Estimated by a model fitted to DFT

According to ML-r2SCAN+rVV10, the Ba3SnO(100) [Pm-3m]/Pb2O3(10-1) [P21/c] interface (remark: this method failed a lab check: work of separation) has a work of separation per unit area of 2.37 J/m².